ML estimates for possibly hypothetical materials (not simulated directly).

Compound & Space group & System & Method & Remark & Result \\
\hline
K2Ag2UTe4 & C2/m & - & ML-r2SCAN+rVV10 & - & effective mass of a hole (m*h) 1.12 mₑ \\
tetragonal ZnSnAs2(110) with a tetragonal CoPt(101) overlayer & - & - & ML-r2SCAN+rVV10 with HSE06 band edges & this method failed a lab check & barrier height ΦBn 0.05 eV \\
TiPdRh & I4mm & - & ML-r2SCAN meta-GGA & - & predicted band-gap energy 0.00 eV \\
non-crystalline Te0.58As0.23Ga0.19 & - & - & ML-r2SCAN+rVV10 & a learned potential made the glass & gravimetric density 5.32 g/cm^3 \\
SbI3 & R-3 & Nb atom occupying a Sb lattice site & ML-r2SCAN+rVV10 with HSE06 band edges & further charges may be stable & (0/-1) thermodynamic transition level above the valence band edge 1.86 eV \\
HfPoTeBr2 & P212121 & (001) surface & ML-r2SCAN+rVV10 & - & valence band maximum below the vacuum level 5.59 eV \\
Hg2ZnWO6 & C2/m & - & ML-r2SCAN meta-GGA & - & effective mass of electrons 0.57 mₑ \\
LiInRh4O8 & F-43m & - & ML-HSEsol & - & predicted band-gap energy 2.55 eV \\
Bi6ZrO12 & R-3 & O interstitial migration, ion charge: -2, path: the easiest & ML-HSE06 on a learned potential's paths & - & activation barrier for hopping 1.08 eV \\
Sb(0001) on top of SnO(001) (litharge type) & - & - & ML-r2SCAN+rVV10 with HSE06 band edges & - & barrier height ΦBn -0.08 eV \\
bilayer InSI & - & - & ML-r2SCAN+rVV10 & this method failed a lab check & work of separation W_sep 0.208 J/m^2 \\
Pd2Si/InAs(001) interface & - & - & ML-r2SCAN meta-GGA & - & interfacial energy σ 0.91 J/m^2 \\